## V(110) coating on BaF2(111)
ML-r2SCAN+rVV10 results
remark: this method failed a lab check
W_sep: 0.77 J/m^2

## Mo(110) coating on tetragonal zirconia-structured ZrO2(001)
ML-r2SCAN+rVV10 results
remark: this method failed a lab check
W_sep: 2.17 J/m^2

## Sb(0001) on SrF2(110) (fluorite structure)
ML-r2SCAN+rVV10 results
remark: this method failed a lab check
W_sep: 0.23 J/m^2

## Cu(111) coating on LaScO3(001)
ML-r2SCAN+rVV10 results
remark: this method failed a lab check
W_sep: 1.18 J/m^2